Source of all values: a machine-learned model estimating the named method's output, not calculations or measurements. Some random noise has been added.

In the ML-r2SCAN+rVV10 description of AlN(10-10) covered first with 8.3 atoms of C per square nanometre and then with Bi(0001) (remark: this method failed its lab check), the relaxed separation work is about 0.72 J m-2.
Within the ML-r2SCAN+rVV10 approximation, the relaxed work of separation for the interface between V(110) and HfC(110) containing S at an areal density of 7.7 nm^-2 (remark: this method has passed no lab check, and failed one on pairs that react) takes the value 2.6 J m-2.
The ML-r2SCAN result for the best-site segregation energy (interface minus semiconductor interior) of the Hf_i defect at the interface of Zr2Ni on SiGe(100) (remark: an idealized interface) is -2.2 eV.
Turning to the Hf5Ge3 (Mn5Si3 type)/Si(111) interface with Ge at a site normally held by Si (remark: an idealized interface), the ML-r2SCAN minimum segregation energy (interface minus semiconductor interior, at the most favourable site) amounts to -0.1 eV.
The ML-HSE06 data give the full dissociation energy (cost of separating the cluster into a vacancy and individual dopants, all neutral) for a monovacancy with three Al and one P substituted in its first shell in diamond cubic silicon (Fd-3m) as 4.96 eV.
For the Cu(111)-on-ZnTiO3(0001) interface carrying H at a dose of 1.2e15 cm^-2 (remark: this method failed a lab check: a work of adhesion's change between two substrates), the ML-r2SCAN+rVV10 separation energy per unit area (after relaxation, impurity kept on the side that minimizes the energy) is 0.9 J m-2.
Entry for the Cu(001)/ZrO2-terminated BaZrO3(001) stack with Cl at a coverage of 0.31 ML between the layers (remark: this method failed a lab check: a work of adhesion's change between two substrates): ML-r2SCAN+rVV10 impurity-modified work of separation = 0.5 J m-2.
ML-r2SCAN | Ag(111) bonded to Ca-terminated CaSnO3(010) with 9.6 atoms/nm² of Zr in between (remark: not checked against measurements) | work of adhesion (energy per area to part the interface into relaxed surfaces, leaving the impurity where the energy is lower) | 2.3 J m-2
